Learned estimates of DFT results (not calculations)

bilayer YTe5 by ML-r2SCAN+rVV10 (remark: this method failed a lab check) → separation work 0.329 J/m2
CdF2 in bilayer form by ML-r2SCAN+rVV10 (remark: this method failed a lab check) → separation work 0.380 J/m2
PtI2 in bilayer form by ML-r2SCAN+rVV10 (remark: this method failed a lab check) → separation work 0.313 J/m2
Mo6AgTe6 in bilayer form by ML-r2SCAN+rVV10 (remark: this method failed a lab check) → separation work 0.348 J/m2
FeTe in bilayer form by ML-r2SCAN+rVV10 (remark: this method failed a lab check) → separation work 0.324 J/m2
LaSe3 in bilayer form by ML-r2SCAN+rVV10 (remark: this method failed a lab check) → separation work 0.343 J/m2
V2Te2O7F2 in bilayer form by ML-r2SCAN+rVV10 (remark: this method failed a lab check) → separation work 0.795 J/m2
SnS3 in bilayer form by ML-r2SCAN+rVV10 (remark: this method failed a lab check) → separation work 0.267 J/m2
ThNI in bilayer form by ML-r2SCAN+rVV10 (remark: this method failed a lab check) → separation work 0.277 J/m2
bilayer VRhTe4 by ML-r2SCAN+rVV10 (remark: this method failed a lab check) → separation work 0.417 J/m2
V2O5 in bilayer form by ML-r2SCAN+rVV10 (remark: this method failed a lab check) → separation work 0.435 J/m2
bilayer Nb2GeTe4 by ML-r2SCAN+rVV10 (remark: this method failed a lab check) → separation work 0.328 J/m2
Na2Pt(OH)6 in bilayer form by ML-r2SCAN+rVV10 (remark: this method failed a lab check) → separation work 0.620 J/m2
bilayer LaTe2S by ML-r2SCAN+rVV10 (remark: this method failed a lab check) → separation work 0.381 J/m2
bilayer TaFeTe4 by ML-r2SCAN+rVV10 (remark: this method failed a lab check) → separation work 0.360 J/m2
PdGa2O2S2 in bilayer form by ML-r2SCAN+rVV10 (remark: this method failed a lab check) → separation work 0.351 J/m2